# A fitted model's guesses for possibly hypothetical materials

crystal  method  valence offset (film less substrate) [eV]
Pnnm CaCl2(100) on F-43m AlSb(110)  ML-r²SCAN+rVV10 with HSE06 band edges  -3.95
Fm-3m NaI(100) on I4/mmm Ba2ZnN2(001)  ML-r²SCAN+rVV10 with HSE06 band edges  -2.29
Al5C3N(0001) grown on Zr3GeO8(101)  ML-r²SCAN+rVV10 with HSE06 band edges  2.67
SnO(001) grown on InGaAs2(100) [zincblende (110)]  ML-r²SCAN+rVV10 with HSE06 band edges  0.13
Fm-3m RbF(100) on I-42d CuGaSe2(110)  ML-r²SCAN+rVV10 with HSE06 band edges  -2.91
Pbca HfO2(010) on P63mc GaN(11-20)  ML-r²SCAN+rVV10 with HSE06 band edges  -1.71
SrO2(001) grown on WSe2(0001)  ML-r²SCAN+rVV10 with HSE06 band edges  -1.03
hexagonal MoTe2(0001) grown on AlInN2(010) [wurtzite (10-10)]  ML-r²SCAN+rVV10 with HSE06 band edges  0.60
I-42m Cu2CdGeTe4(110) on P63mc InN(10-10)  ML-r²SCAN+rVV10 with HSE06 band edges  1.03
CsAgO(110) grown on cubic ZnS(110)  ML-r²SCAN+rVV10 with HSE06 band edges  1.69
Ba2CaWO6(001) grown on Th3P4(100)  ML-r²SCAN+rVV10 with HSE06 band edges  -3.28
GaSe(0001) [P6_3/mmc] grown on BaO(100)  ML-r²SCAN+rVV10 with HSE06 band edges  -0.73